| crystal | space group | method | remark | result |
|---|---|---|---|---|
| cubic RbI(100)/cubic Si(111) | - | ML-r2SCAN+rVV10 | this method failed a lab check | work of separation 0.57 J/m² |
| Pd(BF$_4$)$_2$ | C2/c | ML-r2SCAN+U+rVV10 | without LO-TO splitting | highest zone-center phonon frequency 1230 cm-1 |